A fitted model's guesses (not first-principles results):

When amorphous silicon titanium oxynitride (Si$_{0.61}$Ti$_{0.39}$O$_{0.615}$N$_{0.923}$) is calculated with ML-DFT-r2SCAN (remark: a learned potential made the glass), the static dielectric constant is 13.8.
We ran an ML model of a dielectric-dependent hybrid + SOC on KNbO3/SrZrO3 on SrTiO3(001) (remark: this method failed a lab check) and found that its hole barrier from the first layer into the second is 0.34 eV.
When Ni$_3$Ge(10$\bar{1}$0) surface (#194) is calculated with ML-DFT-r2SCAN, the work function is 4.74 eV.
We ran ML-r2SCAN+rVV10 on Co$_2$HgSiTe$_3$N (#8) (absolute temperature 300 K) and found that its isotopically pure lattice thermal conductivity is 1.55 W/(m K).